# Machine-learning estimates for real and hypothetical materials (not first-principles results)

ML-r²SCAN predicts that Pd2As on CdTe(001) has an interfacial energy γ of 0.55 J m⁻².
ML-r2SCAN+rVV10 with HSE06 band edges gives an O dopant on an As site in Sr$_{3}$Si$_{2}$As$_{4}$ in #15 (at the chemical potential limit most favorable to the defect) (remark: further charges may be stable) a midgap formation energy of 1.53 eV.
ML-r2SCAN+rVV10 gives a Mo (110)/B-terminated ReB$_{2}$ (0001) stack (remark: this method failed a lab check) a reversible work per unit area to separate the interface into two free surfaces of 4.77 J m⁻².
ML-r2SCAN+rVV10 predicts that CoIr$_{2}$S$_{5}$ in #82 has an E$_{form}$ of -0.41 eV per atom.
ML-HSE06 + SOC gives the Ga$_{0.375}$In$_{0.625}$As/In$_{0.5625}$Al$_{0.4375}$As$_{0.75}$Sb$_{0.25}$ heterojunction, coherently strained to (001)-oriented InP (remark: this method failed a lab check) an E$_{c}$(second layer) - E$_{c}$(first layer) of 0.57 eV.
ML-r2SCAN+rVV10 gives a cubic Nb$_{3}$Sn (100)/tetragonal NaMgAs (001) junction (remark: this method failed a lab check) a work per unit area to separate the interface into two free surfaces of 1.04 J m⁻².
ML-r²SCAN gives Ti4Fe4Ge7 in I4/mmm a predicted band gap E$_{g}$ of 0.00 eV.
ML-r²SCAN predicts that amorphous cobalt-tungsten-zirconium (57 at.% Co, 31 at.% W and 12 at.% Zr) (remark: a learned potential made the glass; the modulus is about 15% above a fully relaxed glass's) has a tensile modulus of 162 GPa.
ML-r2SCAN+rVV10 with HSE06 band edges predicts that Ba on Cs's site in Cs2LaNpS4 in P-3m1 (in the growth that favours it most) (remark: further charges may be stable) has a midgap formation energy of 0.05 eV.
ML-r²SCAN gives LaHfSb in I4/mmm a modulus of rigidity (G) of 38.5 GPa.
ML-r2SCAN+rVV10 gives BaIn$_{31}$As$_{31}$S in #160 an E$_{form}$ of -0.38 eV per atom.
ML-r2SCAN+U gives SrCo$_{2}$F$_{6}$ in #9 a predicted band gap E$_{g}$ of 3.91 eV.
ML-r²SCAN gives KAgHfS$_{3}$ in #62 a B$_{0}$ of 37.9 GPa.
ML-r2SCAN+rVV10 predicts that Sr$_{5}$Nb$_{2}$Br$_{4}$O$_{20}$ in #71 has a predicted band gap E$_{g}$ of 3.15 eV.
ML-r2SCAN+rVV10 with HSE06 band edges gives a C dopant on a Bi site in La$_{3}$Cu$_{3}$Bi$_{4}$ in #220 (remark: further charges may be stable) a (0/-1) CTL above the VBM of 0.07 eV.
ML-r2SCAN+rVV10 predicts that the (10-14) surface of LiNdTe2 in R-3m (from the bulk band edges) (remark: 4f levels left out) has a valence band maximum below the vacuum level of 4.96 eV.